Rough figures, taken from calculations and perturbed at random

With approximate HSE06, we obtain for one S atom in place of a host O atom and the O interstitial side by side in monoclinic HfO2 (remark: S_O–O_i(+6) has rearranged away from the named sites; S_O–O_i(+6) may not be converged; the host may rearrange around S_O(+6); S_O(+6) may not be converged) a binding energy of the complex formed via S_O(+6) + O_i(0) → S_O–O_i(+6) of 3.13 eV. With approximate HSE06, we obtain for a nearest-neighbor pair of a V_O vacancy and a Sc_Zr substitution in monoclinic ZrO2 (P21/c) a binding energy (attraction positive) for Sc_Zr(-1) + v_O(+1) → Sc_Zr–v_O(0) of 0.24 eV. With approximate HSE06, we obtain for Y on Al's site next to Y on Al's site in α-Al2O3 an energy lowering upon pairing, Y_Al(0) + Y_Al(+1) → Y_Al–Y_Al(+1) of 0.51 eV. With approximate HSE06, we obtain for the H_i defect and Se occupying one As site side by side in zinc-blende GaAs (F-43m) a +2/0 level relative to the VBM of 0.17 eV. With approximate HSE06, we obtain for the Zn_In-V_In pair in bixbyite In2O3 (remark: the host may rearrange around Zn_In–v_In(0); the host may rearrange around v_In(+1)) a binding energy (attraction positive) for Zn_In(-1) + v_In(+1) → Zn_In–v_In(0) of 1.05 eV. Calculations on the O_C-H_i complex in 3C-SiC with approximate HSE06 yield a pair binding energy (O_C(+2) + H_i(-1) → O_C–H_i(+1)) of 1.53 eV. Calculations on interstitial silicon diffusion in La2O3 (P-3m1) (hexagonal, charge +4) with approximate r2SCAN (remark: The lowest form's or the saddle's largest moves, in the smaller cell and then in HSE06, add up to over 0.8 Å, so HSE06's value is less sure) yield a diffusion barrier (within the (0 0 1) plane) of 2.31 eV. Calculations on the nearest-neighbour pair of one Fe atom in place of a host Ga atom and the In_Ga substitutional defect in wurtzite GaN (P63mc) with approximate HSE06 yield an energy lowering upon pairing, Fe_Ga(0) + In_Ga(0) + h⁺ → Fe_Ga–In_Ga(+1) of -0.18 eV.